Estimates, from a fitted model

# ML-estimated E_g [eV]; ML-estimated maximum zone-centre phonon frequency [cm⁻¹]
cesium silver sulfide (CsAgS₄): 2.19 469
ZnC₂S₂(RbF)₆: 4.39 1185
Zn0.68Mg0.32Se: 3.16 299
Sr₀.₄Ca₀.₆SiO₃: 7.24 1079
zinc manganese sulfide (Zn₀.₉₆Mn₀.₀₄S): 3.59 325
Sm₀.₂Gd₀.₈CuCa₀.₀₃O₂: 3.52 681
sodium osmium tungsten oxide (Na₂OsWO₆): 0.76 839
InRhO₃ perovskite: 1.63 640
CaTi₃Bi₂S₂O₁₆: 3.12 1149
cesium tin iodide (CsSnI₅): 1.71 179
Ti(NCS)2: 2.28 2141
B1.8Tm0.2O3: 7.05 1607
Be(BrO3)2: 5.29 1005
B8Te7S5: 2.24 1048
NiBS: 0.90 779
NaYb(MoO₄)₂: 3.90 945
Mo0.88Ge0.12Se2: 1.32 370
Cs₂AgBiBr₅.₇₆I₀.₂₄: 2.18 178
Rb₀.₉₄Ag₀.₀₆PSe₆: 2.07 464
Bi₀.₈₅Ge₀.₁₅S: 0.62 275
NaAgSb₂O₆: 2.68 763
Cs₂AgBiBr₁.₄I₄.₆: 1.99 157
GeCr₃Se₇I₆: 1.01 336
Y3Al3Os2O13: 1.17 842